Surrogate-model predictions

ML-estimated r2SCAN+rVV10 run on film of hexagonal Ru(10-10) on monoclinic ZrO2(110) (remark: this method failed a lab check: work of separation) finished: W_sep = 1.6 J/m2
ML-estimated r2SCAN+rVV10 run on film of fcc Rh(111) on fcc Ni(111) finished: W_sep = 4.5 J/m2
ML-estimated r2SCAN+rVV10 run on film of cubic Nb3Ge(100) on monoclinic ScNbO4(110) (remark: this method failed a lab check: work of separation) finished: W_sep = 2.4 J/m2
ML-estimated r2SCAN+rVV10 run on film of cubic SrO(100) on cubic ScNiBi(110) finished: W_sep = 0.9 J/m2
ML-estimated r2SCAN+rVV10 run on film of orthorhombic YGe3(010) on monoclinic CuAl(10-1) finished: W_sep = 2.5 J/m2
ML-estimated r2SCAN+rVV10 run on film of cubic Nb3Ge(111) on cubic MgAu(111) finished: W_sep = 2.8 J/m2
ML-estimated r2SCAN+rVV10 run on film of cubic LaNi2(100) on tetragonal Nb5Se4(100) finished: W_sep = 1.5 J/m2
ML-estimated r2SCAN+rVV10 run on I4/mcm Cr5B3(101) on Fm-3m Co2FeAl(100) finished: W_sep = 5 J/m2
ML-estimated r2SCAN+rVV10 run on Pnma Ni2Si(100) on Fd-3m Si(111) (remark: this method failed a lab check: work of separation) finished: W_sep = 4 J/m2
ML-estimated r2SCAN+rVV10 run on film of cubic Fe(100) on orthorhombic Sb2Se3(100) (remark: this method failed a lab check: work of separation) finished: W_sep = 2 J/m2
ML-estimated r2SCAN+rVV10 run on film of orthorhombic YSi(001) on hexagonal Sc5Ge3(10-10) finished: W_sep = 2.2 J/m2
ML-estimated r2SCAN+rVV10 run on R-3m PtTe(0001) on Fm-3m SrF2(111) (remark: this method failed a lab check: work of separation) finished: W_sep = 0.3 J/m2
ML-estimated r2SCAN+rVV10 run on Pm-3m Pd3Sn(111) on Ccce AuSn4(001) finished: W_sep = 2 J/m2
ML-estimated r2SCAN+rVV10 run on film of hexagonal Be(0001) on pyrite-type PdSb2(111) finished: W_sep = 2.4 J/m2
ML-estimated r2SCAN+rVV10 run on interface between Al(111) and Y-terminated YB2(11−21) (remark: this method has passed no lab check, and failed one on pairs that react) finished: W_sep = 1.9 J/m2
ML-estimated r2SCAN+rVV10 run on film of orthorhombic Ta3N5(001) on trigonal La2O2S(0001) finished: W_sep = 1.9 J/m2
ML-estimated r2SCAN+rVV10 run on film of hexagonal ZrB2(0001) on hexagonal LaCu2(10-11) finished: W_sep = 4.1 J/m2
ML-estimated r2SCAN+rVV10 run on film of tetragonal Zr3Te(100) on cubic NbC(100) finished: W_sep = 2.3 J/m2
ML-estimated r2SCAN+rVV10 run on film of bcc K(111) on hexagonal Ti2InN(0001) finished: W_sep = 1 J/m2
ML-estimated r2SCAN+rVV10 run on Pnnm NiSb2(010) on P63/mmc Sc2O2S(0001) (remark: this method failed a lab check: work of separation) finished: W_sep = 0.3 J/m2
ML-estimated r2SCAN+rVV10 run on film of cubic Nb3Ge(111) on ε-GaSe(0001) (remark: this method failed a lab check: work of separation) finished: W_sep = 1.4 J/m2
ML-estimated r2SCAN+rVV10 run on film of trigonal CaZn2As2(10-11) on trigonal Pr2O2S(01-11) finished: W_sep = 1 J/m2
ML-estimated r2SCAN+rVV10 run on film of cubic CaSe(100) on cubic Hg3S2Cl2(100) finished: W_sep = 0.7 J/m2
ML-estimated r2SCAN+rVV10 run on film of cubic CdS(100) on rhombohedral NaInSe2(10-14) finished: W_sep = 0.6 J/m2